Surrogate-model predictions

Crystal & Case & Functional & Binding energy (positive if they attract) (Fermi level at the conduction band's bottom) [eV] \\
\hline
ferroelectric orthorhombic HfO2 & pair made of a La atom occupying a Hf lattice site and a Li atom occupying a Hf lattice site & ML-HSE06 & -0.15 \\